monoclinic calcium zinc titanium oxide (Ca2ZnTiO5) in Cc, monoclinic / ML-hybrid DFT (HSE06) / estimated energy band gap: 3.93 eV
triclinic Ag4Au2Ga intermetallic in P-1, triclinic / ML-DFT (r2SCAN) / modulus of rigidity: 23.6 GPa
triclinic P5H4N2O3S2 in P-1, triclinic / ML-r2SCAN+rVV10 / m_h: 3.3 m0
monoclinic cerium gadolinium copper germanide (Ce3Gd3Cu8Ge8) in C2/m, monoclinic, (001) surface plane / ML-DFT (r2SCAN) / work function: 3.21 eV
stack of two ScOCl monolayers / ML-r2SCAN+rVV10 (remark: this method failed a lab check) / separation energy per unit area: 0.209 J/m2
Ba2SrO3 in Immm, La on Sr's site, in the growth that favours it most / ML-r2SCAN with HSE06 band edges (remark: further charges may be stable) / ΔH_f (E_F = E_VBM + E_g/2): -1.71 eV
PaIrS4 in Cmc21, S on Ir's site / ML-hybrid DFT (HSE06) (remark: further charges may be stable) / (+1/0) CTL above the VBM: 0.51 eV
Al-La-Hf-Y-O glass (cation ratio Al:La:Hf:Y = 43:21:21:15) / ML-r2SCAN+rVV10 (remark: a learned potential made the glass) / Young's modulus E: 117 GPa